crystal, space group, theory, refractive index
monoclinic Rb2K3TcO6, #12, ML-HSE06 hybrid DFT, 1.86
Ca2LaVO6, Cmc21, ML-r2SCAN meta-GGA, 1.90
trigonal Ba3(VO4)2, #147, "ML-r2SCAN, of the electrons alone, at long wavelengths", 1.87
tetragonal Fe4B6O13, #121, ML-PBEsol+U, 1.89
orthorhombic LaYSb2Se6, #31, ML-HSE06 hybrid DFT, 3.34
Sr2DyMoO6, P21/c, ML-HSE06 hybrid DFT, 2.11
orthorhombic ZnSnAsP, #24, ML-r2SCAN and r2SCAN+rVV10, 3.45
monoclinic TiNbIrO6, #12, ML-r2SCAN meta-GGA, 2.95
Ca2HfTiGe2O10, P-1, ML-r2SCAN meta-GGA, 1.97
Ca6PN5, P63/mcm, ML-r2SCAN meta-GGA, 2.36
double perovskite Sr2ErNbO6, -, ML-HSE06 hybrid DFT, 2.00
Ba4ErRu3O12, Cm, "ML-r2SCAN, of the electrons alone, at long wavelengths", 2.69
monoclinic CdLaFeCrO6, #7, ML-HSE06 hybrid DFT, 2.46
trigonal W3TeS5, #150, ML-r2SCAN and r2SCAN+rVV10, 3.39
Sr7Pa4HfF44, P1, "ML-r2SCANh, of the electrons alone, at long wavelengths", 1.530
tetragonal AgMg2InS4, #121, ML-r2SCAN meta-GGA, 2.20